Machine-learning estimates, not calculations

According to surrogate hybrid DFT (HSE06), a complex of H in an interstitial position and Be at the Hf position in monoclinic hafnium dioxide (P2$_1$/c) has a complex binding energy for $\mathrm{Be_{Hf}}^{2-}$ + $\mathrm{H_{i}}^{+}$ -> ($\mathrm{Be_{Hf}}$–$\mathrm{H_{i}}$)$^{-}$ (positive = bound) of 1.56 eV. According to surrogate hybrid DFT (HSE06), a complex of Nb at the Ga position and F at the N position in wurtzite gallium mononitride (remark: shallow levels aren't counted) has a (2+/+) CTL above the VBM of 2.35 eV. According to ML-hybrid DFT (HSE06), a complex of Fe in an interstitial position and P at a substitutional site in diamond cubic elemental silicon (Fd$\bar{3}$m) has a complex binding energy for p-type limit, E$_F$ = E$_v$ (positive = bound) of -0.47 eV. According to ML-predicted DFT (r2SCAN), $\mathrm{La_{i}}$ migration in 4H-carborundum (singly positive) has a migration barrier of 1.87 eV. According to ML-estimated DFT (r2SCAN), $\mathrm{Sb_{i}}$ migration in rhombohedral lithium metatantalate (net charge +5) has a migration barrier of 3.49 eV. According to ML-predicted hybrid DFT (HSE06), a complex of O at the Se position and Ga at the W position in 2H-tungsten(IV) selenide has a complex binding energy for $\mathrm{Ga_{W}}^{3-}$ + $\mathrm{O_{Se}}^{0}$ -> ($\mathrm{Ga_{W}}$–$\mathrm{O_{Se}}$)$^{3-}$ (positive = bound) of 0.21 eV. According to ML-hybrid DFT (HSE06), a complex of B at the Mo position and Al at the Mo position in molybdenite (molybdenum(IV) sulfide) (P6$_3$/mmc) has a complex binding energy for $\mathrm{Al_{Mo}}^{2-}$ + $\mathrm{B_{Mo}}^{-}$ -> ($\mathrm{Al_{Mo}}$–$\mathrm{B_{Mo}}$)$^{3-}$ (positive = bound) of -0.04 eV. According to estimated DFT (r2SCAN), Ge migration by the interstitial mechanism in YF3 (Pnma) (orthorhombic, charge 0) has a migration barrier of 0.73 eV. According to ML-estimated hybrid DFT (HSE06), a complex of the Al self-interstitial and Ti at the Al position in rhombohedral lanthanum aluminum oxide has a complex binding energy for $\mathrm{Ti_{Al}}^{0}$ + $\mathrm{Al_{i}}^{2+}$ -> ($\mathrm{Ti_{Al}}$–$\mathrm{Al_{i}}$)$^{2+}$ (positive = bound) of 0.68 eV. According to ML-estimated hybrid DFT (HSE06), a complex of S at the O position and Hf at the Sn position in rutile tin(IV) oxide (P4$_2$/mnm) has a complex binding energy for n-type limit, E$_F$ = E$_c$ (positive = bound) of -0.13 eV. At the estimated hybrid DFT (HSE06) level, Al on Si's site next to interstitial H in alpha-quartz SiO2 (P3221) (remark: shallow levels aren't counted) shows a (0/2−) CTL above the VBM of 6.41 eV. According to estimated hybrid DFT (HSE06), a complex of P at the As position and K at the In position in CuAu-I ordered In$_{0.5}$Ga$_{0.5}$As (long-range-ordered alloy) (remark: shallow levels aren't counted) has a (0/−) CTL above the VBM of 0.26 eV. At the ML-predicted hybrid DFT (HSE06) level, a complex of Y at the Al position and Sn at the Al position in α-aluminium oxide shows a complex binding energy for $\mathrm{Sn_{Al}}^{-}$ + $\mathrm{Y_{Al}}^{0}$ + 2 e⁻ -> ($\mathrm{Sn_{Al}}$–$\mathrm{Y_{Al}}$)$^{3-}$ (positive = bound) of 0.38 eV. According to ML-hybrid DFT (HSE06), P on B's site next to interstitial H in BN (F-43m) has a complex binding energy for n-type limit, E$_F$ = E$_c$ (positive = bound) of 1.72 eV. At the estimated hybrid DFT (HSE06) level, Si on Ga's site next to Te on O's site in β-Ga2O3 (C2/m) shows a complex binding energy for $\mathrm{Si_{Ga}}^{+}$ + $\mathrm{Te_{O}}^{0}$ -> ($\mathrm{Si_{Ga}}$–$\mathrm{Te_{O}}$)$^{+}$ (positive = bound) of -0.17 eV. According to estimated hybrid DFT (HSE06), a complex of Cr in an interstitial position and Nb at the Zn position in B4 zinc monoxide has a complex binding energy for $\mathrm{Nb_{Zn}}^{+}$ + $\mathrm{Cr_{i}}^{+}$ -> ($\mathrm{Nb_{Zn}}$–$\mathrm{Cr_{i}}$)$^{2+}$ (positive = bound) of 0.16 eV.